Mn gate electrode on a-HfSiO4 by ML-r2SCAN meta-GGA (remark: a learned potential made the glass) => unrelaxed work of adhesion 1.64 J/m^2
PtSb gate electrode on a-SiO2 by ML-r2SCAN meta-GGA (remark: a learned potential made the glass) => unrelaxed work of adhesion 0.04 J/m^2
Be3Pt gate electrode on a-HfO2 by ML-r2SCAN meta-GGA (remark: a learned potential made the glass) => unrelaxed work of adhesion 3.46 J/m^2
Pd3Zr gate electrode on a-HfO2 by ML-r2SCAN meta-GGA (remark: a learned potential made the glass) => unrelaxed work of adhesion 2.02 J/m^2
AlPb gate electrode on a-SiO2 by ML-r2SCAN meta-GGA (remark: a learned potential made the glass) => unrelaxed work of adhesion 0.13 J/m^2
Co3W gate electrode on a-HfO2, with 2 interfacial O atoms per nm² by ML-r2SCAN meta-GGA (remark: a learned potential made the glass) => unrelaxed work of adhesion 2.63 J/m^2
crystalline Pt3MoN4 on amorphous Al2O3 by ML-r2SCAN meta-GGA (remark: a learned potential made the glass) => unrelaxed work of adhesion 1.47 J/m^2
crystalline NbTiN2 on amorphous HfSiO4 by ML-r2SCAN meta-GGA (remark: a learned potential made the glass) => unrelaxed work of adhesion 1.06 J/m^2
Sb3Fe gate electrode on a-HfO2, with 2 interfacial O atoms per nm² by ML-r2SCAN meta-GGA (remark: a learned potential made the glass) => unrelaxed work of adhesion 1.18 J/m^2
BiRu gate electrode on a-ZrO2, with 4.5 interfacial O atoms per nm² by ML-r2SCAN meta-GGA (remark: a learned potential made the glass) => unrelaxed work of adhesion 1.73 J/m^2
crystalline Zr3TaN4 gate electrode on a-HfO2, with 2 interfacial O atoms per nm² by ML-r2SCAN meta-GGA (remark: a learned potential made the glass) => unrelaxed work of adhesion 3.87 J/m^2
CdCa gate electrode on a-HfSiO4 by ML-r2SCAN meta-GGA (remark: a learned potential made the glass) => unrelaxed work of adhesion 2.15 J/m^2
crystalline AgCd gate electrode on a-ZrO2 by ML-r2SCAN meta-GGA (remark: a learned potential made the glass) => unrelaxed work of adhesion 0.47 J/m^2
BeW gate electrode on a-ZrO2 by ML-r2SCAN meta-GGA (remark: a learned potential made the glass) => unrelaxed work of adhesion 3.22 J/m^2
Fe3Pt gate electrode on a-ZrO2 by ML-r2SCAN meta-GGA (remark: a learned potential made the glass) => unrelaxed work of adhesion 1.97 J/m^2
Lu3Ca gate electrode on a-HfSiO4, with 4.5 interfacial O atoms per nm² by ML-r2SCAN meta-GGA (remark: a learned potential made the glass) => unrelaxed work of adhesion 2.94 J/m^2
Al3Sr gate electrode on a-SiO2 by ML-r2SCAN meta-GGA (remark: a learned potential made the glass) => unrelaxed work of adhesion 1.61 J/m^2
Ru3Mo on amorphous ZrO2 by ML-r2SCAN meta-GGA (remark: a learned potential made the glass) => unrelaxed work of adhesion 2.34 J/m^2
Nb3Ir gate electrode on a-ZrO2, with 2 interfacial O atoms per nm² by ML-r2SCAN meta-GGA (remark: a learned potential made the glass) => unrelaxed work of adhesion 3.70 J/m^2
crystalline Os3Nb on amorphous ZrO2 by ML-r2SCAN meta-GGA (remark: a learned potential made the glass) => unrelaxed work of adhesion 2.94 J/m^2
Pt3Sr on amorphous SiO2 by ML-r2SCAN meta-GGA (remark: a learned potential made the glass) => unrelaxed work of adhesion 1.25 J/m^2
TiCd gate electrode on a-HfO2 by ML-r2SCAN meta-GGA (remark: a learned potential made the glass) => unrelaxed work of adhesion 2.01 J/m^2
PdTa gate electrode on a-Al2O3 by ML-r2SCAN meta-GGA (remark: a learned potential made the glass) => unrelaxed work of adhesion 1.78 J/m^2
LaTi on amorphous SiO2 by ML-r2SCAN meta-GGA (remark: a learned potential made the glass) => unrelaxed work of adhesion 2.60 J/m^2
crystalline Nb3Ru gate electrode on a-HfO2 by ML-r2SCAN meta-GGA (remark: a learned potential made the glass) => unrelaxed work of adhesion 3.04 J/m^2
RuCo on amorphous HfO2 by ML-r2SCAN meta-GGA (remark: a learned potential made the glass) => unrelaxed work of adhesion 2.09 J/m^2
largely disordered CdZr on amorphous HfO2 by ML-r2SCAN meta-GGA (remark: a learned potential made the glass) => unrelaxed work of adhesion 2.82 J/m^2
Pd3Be gate electrode on a-HfO2 by ML-r2SCAN meta-GGA (remark: a learned potential made the glass) => unrelaxed work of adhesion 1.67 J/m^2
Ir3Lu on amorphous HfSiO4 by ML-r2SCAN meta-GGA (remark: a learned potential made the glass) => unrelaxed work of adhesion 1.93 J/m^2
largely disordered Pb3Zr on amorphous HfSiO4 with 2 O/nm² between them by ML-r2SCAN meta-GGA (remark: a learned potential made the glass) => unrelaxed work of adhesion 1.32 J/m^2
La3Cd gate electrode on a-HfO2 by ML-r2SCAN meta-GGA (remark: a learned potential made the glass) => unrelaxed work of adhesion 2.98 J/m^2
NbV on amorphous HfO2 with 2 O/nm² between them by ML-r2SCAN meta-GGA (remark: a learned potential made the glass) => unrelaxed work of adhesion 3.31 J/m^2